Crystal & Symmetry & Case & Functional & Remark & Transition level ε(+1/0) measured from the VBM [eV] \\
\hline
Lu2WO6 & P212121 & F substitutional on O & ML-r2SCAN with HSE06 band edges & further charges may be stable & 3.95 \\
Ba2V2O7 & C2/m & Ce on Ba's site & ML-r2SCAN with HSE06 band edges & further charges may be stable & 4.31 \\
cubic zirconium oxysulfide & - & vacant S site & ML-HSE06 & further charges may be stable & 2.68 \\
Ca3Zn3S2O12 & Ia-3d & Ca on Zn's site & ML-r2SCAN with HSE06 band edges & further charges may be stable & 0.78 \\
Li2PdO2 & Immm & F substitutional on O & ML-HSE06 & further charges may be stable & 1.72 \\
BaLa2ZnSe5 & I4/mcm & vanadium substitutional on La & ML-HSE06 & further charges may be stable & 0.05 \\
K7Ag3O8 & P1 & K on Ag's site & ML-r2SCAN with HSE06 band edges & further charges may be stable & 0.92 \\
TaBiO4 & C2/c & Bi on Ta's site & ML-HSE06 & further charges may be stable & 0.51 \\
CaAgTiNbO6 & R3 & O vacancy & ML-DD-RSH-CAM & further charges may be stable & 3.53 \\
TiZrO4 & P-4m2 & interstitial Zr & ML-r2SCAN with HSE06 band edges & further charges may be stable & 3.86 \\
In6TeO12 & R-3 & Gd substitutional on In & ML-r2SCAN with HSE06 band edges & further charges may be stable; 4f levels left out & 0.64 \\
Al6WO12 & R-3 & vacant Al site & ML-r2SCAN with HSE06 band edges & further charges may be stable & 1.28 \\
tin disulfide & P42/mnm & Sb substitutional on Sn & ML-PBE0 & further charges may be stable & 1.21 \\
magnesium sulfide & Fm-3m & P substitutional on S & ML-HSE06 & further charges may be stable & 0.84 \\
Ba2Ta2O7 & C2/m & vacant O site & ML-DD-RSH-CAM & further charges may be stable & 5.16 \\
RbTaTeO6 & P-31c & O self-interstitial & ML-r2SCAN with HSE06 band edges & further charges may be stable & 1.53 \\